Machine-learning estimates, not calculations

cubic LaPt2 (111) grown on cubic GaP (110) | estimated r2SCAN+rVV10 (remark: this method failed a lab check: work of separation) | W_sep 1.99 J/m2
hexagonal TaB2 (10-11) grown on hexagonal Tm (0001) | estimated r2SCAN+rVV10 | W_sep 3.57 J/m2
CuZn (110) on a TaN-terminated Ta2N (11−21) substrate | estimated r2SCAN+rVV10 (remark: this method has passed no lab check, and failed one on pairs that react) | W_sep 3.1 J/m2
hexagonal Ti (0001) grown on cubic TbHg (110) | estimated r2SCAN+rVV10 | W_sep 3.09 J/m2
orthorhombic Cr3C2 (001) grown on rhombohedral PrAlO3 (01-12) | estimated r2SCAN+rVV10 (remark: this method failed a lab check: work of separation) | W_sep 1.89 J/m2
P4/nmm HfSiS(001) on P63/mmc Cr2AlC(0001) | estimated r2SCAN+rVV10 | W_sep 2.55 J/m2
cubic LaSb (100) grown on orthorhombic SrSi6N8 (100) | estimated r2SCAN+rVV10 (remark: this method failed a lab check: work of separation) | W_sep 1.99 J/m2
trigonal Ni2In3 (10-10) grown on cementite-type Cr3C (001) | estimated r2SCAN+rVV10 | W_sep 3.82 J/m2
cubic MgPd (110) grown on tetragonal MnIr (112) | estimated r2SCAN+rVV10 | W_sep 3.22 J/m2
cubic LaZn (110) grown on rock-salt PaAs (100) | estimated r2SCAN+rVV10 | W_sep 1.67 J/m2
hexagonal Pt2Si3 (10-10) grown on tetragonal Ba3TiS5 (001) | estimated r2SCAN+rVV10 (remark: this method failed a lab check: work of separation) | W_sep 1.06 J/m2
monoclinic As2Te3 (001) grown on rhombohedral RbHoSe2 (0001) | estimated r2SCAN+rVV10 | W_sep 0.31 J/m2
tetragonal CoGa3 (111) grown on cubic GaSb (111)B | estimated r2SCAN+rVV10 (remark: this method failed a lab check: work of separation) | W_sep 1.51 J/m2
Pm-3m LiTl(111) on Pm-3m NdB6(111) | estimated r2SCAN+rVV10 | W_sep 1.27 J/m2
cubic ZrRu (110) grown on cubic CaO (100) | estimated r2SCAN+rVV10 (remark: this method failed a lab check: work of separation) | W_sep 1.16 J/m2
tetragonal K2PdCl4 (001) grown on monoclinic ScNbO4 (010) | estimated r2SCAN+rVV10 | W_sep 0.24 J/m2
F-43m BeS(110) on Fd-3m Ge(111) | estimated r2SCAN+rVV10 | W_sep 0.77 J/m2
hexagonal NiSb (10-11) grown on orthorhombic Nb2C (100) | estimated r2SCAN+rVV10 | W_sep 3.67 J/m2
P21/c Ba2Bi2O5(100) on Fm-3m AgCl(100) | estimated r2SCAN+rVV10 | W_sep 0.58 J/m2
cubic CoAl (110) grown on orthorhombic YCuS2 (001) | estimated r2SCAN+rVV10 (remark: this method failed a lab check: work of separation) | W_sep 0.88 J/m2
hexagonal Be (0001) grown on bcc K (111) | estimated r2SCAN+rVV10 | W_sep 1.18 J/m2
orthorhombic Ru2Si (001) grown on hexagonal Mg (0001) | estimated r2SCAN+rVV10 | W_sep 2.73 J/m2
P6/mmm Li3N(10-10) on F-43m GaAs(111)A | estimated r2SCAN+rVV10 | W_sep 1.32 J/m2
β′-TaRu (110) grown on orthorhombic BiF3 (010) | estimated r2SCAN+rVV10 (remark: this method failed a lab check: work of separation) | W_sep 2.12 J/m2
Pm-3m ScAl3(110) on Fm-3m MgO(100) | estimated r2SCAN+rVV10 (remark: this method failed a lab check: work of separation) | W_sep 0.97 J/m2
I4/mcm Ta2Si(112) on I4/mcm CuAl2(110) | estimated r2SCAN+rVV10 | W_sep 4.27 J/m2
cubic Mo3Ge (100) grown on rhombohedral MgCN2 (01-12) | estimated r2SCAN+rVV10 (remark: this method failed a lab check: work of separation) | W_sep 1.26 J/m2
orthorhombic Ag3AsS4 (010) grown on orthorhombic Ba2ZnAs2 (110) | estimated r2SCAN+rVV10 | W_sep 1.03 J/m2
hexagonal Nb3Te4 (10-10) grown on cubic LaMg (100) | estimated r2SCAN+rVV10 | W_sep 1.55 J/m2
Fm-3m NbC(100) on R-3c Ni3C(10-14) | estimated r2SCAN+rVV10 | W_sep 3.43 J/m2
cubic HfN (100) grown on tetragonal TmOI (001) | estimated r2SCAN+rVV10 (remark: this method failed a lab check: work of separation) | W_sep 0.83 J/m2
hexagonal Co (0001) grown on hexagonal ZnS (0001)A | estimated r2SCAN+rVV10 (remark: this method failed a lab check: work of separation) | W_sep 1.55 J/m2